Q: What does ML-r²SCAN give for La3ScSb4Ru4O24 (space group P4_2nm)?
A: The hole mass is 5.4 m_e.

Task: estimate the ML-r²SCAN result for SrPuO4 (space group I4_1/a).
Answer: estimated band gap 0.71 eV

Q: What does ML-GGA-PBEsol give for a EuHf3In2(102) slab (space group P4/mmm)?
A: The surface energy is 1.39 J/m2.

Q: What does ML-r²SCAN give for a neutral vacant O site (Va_O) in Bi3RhO7 (space group C222_1) (at the O-rich extreme)?
A: The formation energy is 0.71 eV.

Q: What does an ML model of a dielectric-dependent hybrid with spin–orbit coupling give for the BaTiO3/LaLu0.25Sc0.75O3 heterojunction on PbHf0.75Sn0.25O3(001) (remark: this method failed a lab check)?
A: The electron barrier from the first layer into the second is 2.93 eV.

Q: What does ML-r²SCAN give for a SbLaMn2(111) slab (space group P4_2/mmc)?
A: The work function is 3.32 eV.

Task: estimate the ML-r2SCAN+U result for BeCoAlO4 (space group P4_122).
Answer: bulk modulus 238 GPa

Q: What does ML-r2SCAN+rVV10 give for monolayer MoSSe (Se side down) on TiN(100)?
A: The unrelaxed work of separation is 0.64 J/m².

Q: What does ML-r2SCAN+rVV10 with HSE06 band edges give for the fcc Au (111)/Sn2Sb2Te5 (0001) (P-3m1) interface (remark: this method failed a lab check)?
A: The electron barrier is -0.03 eV.

Q: What does ML-DD-RSH-CAM give for Ho on Y's site in Cs3Y(PO4)2 (space group P21) (remark: further charges may be stable; 4f levels left out)?
A: The transition level above valence band (+1/0) is 2.36 eV.

Q: What does ML-HSE give for Na2CdNiF6 (space group Fm-3m)?
A: The estimated band gap is 4.91 eV.

Q: What does ML-r²SCAN give for crystalline HfC on amorphous HfSiO4 (remark: a learned potential made the glass)?
A: The unrelaxed work of separation is 1.23 J/m².

Q: What does ML-r2SCAN+rVV10 give for a-Nb–Al–O (21.1 at.% Nb, 10.4 at.% Al and 68.5 at.% O) (remark: a learned potential made the glass)?
A: The density is 4.04 g/cm³.

Task: estimate the ML-HSE result for Ba2CePuO6 (space group Fm-3m).
Answer: electronic permittivity 4.29

Task: estimate the ML-r2SCAN+rVV10 result for the (001) surface of LiLa2S3 (space group P2/m).
Answer: surface energy 0.70 J/m2

Q: What does ML-r2SCAN+rVV10 give for the baryte-structured BaSO4 (001)/Sn (100) interface (remark: this method failed a lab check)?
A: The work of separation is 0.31 J/m².

Task: estimate the ML-r²SCAN result for Y2Ni3Ge5 (space group Ibam).
Answer: phonon-limited resistivity at 300 K 32.4 μΩ cm

Q: What does ML-r2SCAN+rVV10 give for CePS4 (space group I41/acd)?
A: The shear modulus is 19.8 GPa.

Q: What does ML-GGA-PBEsol give for the (14-50) surface of Bi6VO12 (space group R-3)?
A: The work function is 5.10 eV.

Q: What does ML-r²SCAN give for MnIn9Co3RhAu12 (space group P-3m1)?
A: The plasma frequency is 4.83 eV.

Task: estimate the ML model of a dielectric-dependent hybrid with spin–orbit coupling result for PbTiO3/Ba0.5Ca0.5Hf0.25Ti0.75O3 on Ba0.5Pb0.5TiO3(001) (remark: this method failed a lab check).
Answer: hole barrier from the first layer into the second 1.16 eV

Task: estimate the ML-r²SCAN result for a DyLi6Al8(0001) slab (space group R-3).
Answer: work function 3.35 eV

Q: What does ML-r²SCAN give for Sc4Al4O11 (space group Pm)?
A: The hole mass is 1.04 m_e.

Task: estimate the ML model of a learned potential result for a-Si–Mg–La–O–N (24.5 at.% Si, 10 at.% Mg, 7.1 at.% La, 36.2 at.% O and 22.2 at.% N).
Answer: density 3.62 g/cm³